Estimated by a model fitted to DFT

Q: What does surrogate r2SCAN+rVV10 give for P4/nmm InBi(001) on Cmcm ScGe(001)?
A: The work of separation (WoS) is 0.89 J m⁻².

Q: What does surrogate r2SCAN+rVV10 give for FeAs2 (001) [Pnnm] on top of CaMg2N2 (0001) [P-3m1]?
A: The work of separation (WoS) is 1.3 J m⁻².